Approximate values: calculated results with some random noise added.

Within the approximate r2SCAN approximation, the segregation energy at the deepest site for Ag alloyed with Sr (T = 800 K) takes the value -1.1 eV.
In the case of I in Al at 500 K, the segregation energy at the deepest site from approximate r2SCAN is -2.20 eV.
What does approximate r2SCAN give for the segregation energy at the deepest site of Au alloyed with Hg (T = 650 K)? -0.18 eV.
Q: What is the approximate r2SCAN segregation energy at the deepest site for W alloyed with In (T = 750 K)? A: about -1.7 eV.
The segregation energy at the deepest site that approximate r2SCAN assigns to Si in Ru at 400 K is -0.8 eV.
